compound & space group & functional & plasma frequency [eV] \\
\hline
NiAs-type nickel polonide & - & ML-r2SCAN & 5.53 \\
ZrRu3Pt & Cmcm & ML-r2SCAN & 3.93 \\
Y6Mg3Zn & P21/m & ML-r2SCAN & 1.53 \\
MgNi6Ga6 & Immm & ML-r2SCAN & 4.06 \\
Mg14NiZn & Amm2 & ML-r2SCAN & 5.48 \\
Ba2MgSi3 & Fmmm & ML-r2SCAN & 2.48 \\
MgAl & P4/mmm & ML-r2SCAN & 9.51 \\
Ir6Ge & R-3 & ML-r2SCAN & 4.01 \\
FeCo2Ni3 & P21/m & ML-r2SCAN & 6.08 \\
ThSi21Ir14Pd & P-3m1 & ML-r2SCAN & 3.56 \\
Nb3Ni8Ga & R3m & ML-r2SCAN & 2.34 \\
Ra2Mn2Ge2N & C2/m & ML-r2SCAN & 1.41 \\
Y4Sc4Be7Al21 & R-3m & ML-r2SCAN & 3.38 \\
Fe2MnAl & I4/mmm & ML-r2SCAN & 2.56 \\
Ba4Li7Ir4O16 & Pm & ML-r2SCAN & 0.54 \\
Ga8Sn3BiRh4 & P1 & ML-r2SCAN & 3.05 \\
CaLaMg17 & R3m & ML-r2SCAN & 3.14 \\
Ni4RhY3 & Pmma & ML-r2SCAN & 2.74 \\
Nb2Pd9Cu & P4/mmm & ML-r2SCAN & 2.79 \\
Ca18Ti10AlGa5Ni2 & I-4 & ML-r2SCAN & 1.11 \\
HfTiSbAs & P-6m2 & ML-r2SCAN & 2.21 \\
EuAlSi3 & I4mm & ML-r2SCAN & 4.31 \\
Al12Re12Pt & C2/m & ML-r2SCAN & 2.97 \\
Ag4Ir4O13 & F-43m & ML-r2SCAN & 1.34 \\